Machine-learning estimates, not calculations

rutile SnO2 [P42/mnm], Ag on Sn's site next to interstitial Fe; ML-estimated HSE06 (remark: shallow levels aren't counted); E(0/-1) − E_VBM 1.8 eV
cubic diamond (C), nearest-neighbour pair of Sn at a site normally held by C and Si on the C sublattice; ML-HSE06; stabilization energy of the pair in Si_C(0) + Sn_C(0) → Si_C–Sn_C(0) -3.18 eV
m-HfO2, substitutional Lu on the Hf site and Mo on the Hf sublattice on neighbouring sites; ML-predicted HSE06; fixed-charge binding energy for Lu_Hf(-1) + Mo_Hf(0) → Lu_Hf–Mo_Hf(-1) 0.06 eV
ZnSe, S_int in charge state -2, zinc-blende; ML-predicted r2SCAN; migration barrier 1.1 eV
rutile GeO2, complex of a Be_Ge substitution and a missing Ge atom; ML-HSE06 (remark: shallow levels aren't counted); ε(0/-1) referenced to the valence band edge 1.31 eV
cubic BN, one Mn atom in an interstitial position as a nearest neighbour of the Li-on-B substitution; ML-predicted HSE06; neutral-state association energy 7.77 eV
Hf0.5Zr0.5O2 in hafnia's polar orthorhombic form, with Hf and Zr in alternate (001) planes, substitutional arsenic on the oxygen sublattice next to substitutional yttrium on the hafnium sublattice; surrogate HSE06 (remark: shallow levels aren't counted); transition level above valence band (+2/0) 2.37 eV
SiC [F-43m], vacancy-mediated Bi_C (V_C partner) in charge state +1, 3C; ML-r2SCAN; long-range migration barrier 6.46 eV
cubic Y2O3 [Ia-3], Ca on Y's site next to interstitial Ni; ML-predicted HSE06; binding energy (positive if they attract) (between neutral defects) 3.13 eV
zinc-blende GaAs, nearest-neighbor pair of a V_As vacancy and yttrium on the gallium site; ML-estimated HSE06; binding energy of the complex formed via Y_Ga(0) + v_As(-1) + e⁻ → Y_Ga–v_As(-2) 0.86 eV
zinc-blende BAs, substitutional niobium on the boron sublattice paired with a zinc atom occupying a boron site; ML-HSE06; binding energy (positive if they attract) (Nb_B(0) + Zn_B(-1) → Nb_B–Zn_B(-1)) 0.13 eV
wurtzite GaN, interstitial Cl atom and one Ta atom in place of a host Ga atom on neighbouring sites; ML-predicted HSE06; association energy for Ta_Ga(+1) + Cl_i(-1) → Ta_Ga–Cl_i(0) 1.25 eV
zinc-blende ZnS, Mg on Zn's site next to Mo on Zn's site; ML-predicted HSE06; energy released by the reaction Mg_Zn(0) + Mo_Zn(+1) → Mg_Zn–Mo_Zn(+1) 0.09 eV
rhombohedral LaAlO3 [R-3c], C_i-Na_i complex; estimated HSE06; equilibrium binding energy at the conduction band's bottom 0.83 eV
bixbyite Sc2O3, Re_Sc substitutional defect next to Sn at a site normally held by Sc; estimated HSE06; binding energy (positive if they attract) (between neutral defects) 1.05 eV
β-Ga2O3, single O vacancy directly beside the La-on-Ga substitution; surrogate HSE06; binding energy of the complex formed via La_Ga(0) + v_O(+2) → La_Ga–v_O(+2) 0.8 eV